## HgCu2SiSe4 (space group Imma)
ML-DFT (r2SCAN) results
κL (avg., isotopically pure, 300 K, r2SCAN-BTE): 0.91 W m⁻¹ K⁻¹

## Bi (0001)/LaScO3 (010) (orthorhombic perovskite type)
ML-r²SCAN+rVV10 results
remark: this method failed a lab check
reversible work per unit area to separate the interface into two free surfaces: 0.80 J/m^2

## Sc2Nb4Si3C3 (space group P-1)
ML-DFT (r2SCAN) results
bulk modulus K: 177 GPa

## C12H12HfIN8Pb (space group P-1)
ML-r²SCAN+rVV10 results
estimated energy gap: 1.77 eV

## SbScRh2O6 (space group Pmc2_1)
ML-PBE0 results
static k value: 18.3

## InP/In0.375Al0.25Ga0.375As0.25Sb0.75 on GaSb(001)
ML-HSE06 + SOC results
remark: this method failed a lab check
valence band offset Ev(first layer) − Ev(second layer): -0.67 eV

## TmV6Sn6 (space group P6/mmm), (0001) surface plane
ML-RPBE results
RPBE-calculated chlorine adsorption energy ΔE_Cl*: -1.97 eV

## AgCdGaS3 (space group Cm), (010) surface, from the bulk band edges
ML-DFT (r2SCAN) results
valence band maximum below the vacuum level: 5.61 eV

## crystalline Mo3Ru/amorphous HfO2 gate stack
ML-DFT (r2SCAN) results
remark: a learned potential made the glass; this method failed a lab check
EWF: 4.09 eV

## K2MgPb4S6 (space group I-4m2), Pb_Mg + Mg_Pb antisite pair, charge: 0
ML-r²SCAN+rVV10 results
formation energy of a close antisite pair: 0.19 eV

## olivine magnesium orthogermanate, Ni(Mg)
an ML model of the study of a defect (r²SCAN, against HSE06's band edges) results
remark: further charges may be stable
mid-gap defect formation energy in the most favourable chemical-potential limit: 0.09 eV

## amorphous Si14Se86
ML-r²SCAN+rVV10 results
remark: a learned potential made the glass
modulus of elasticity: 11.4 GPa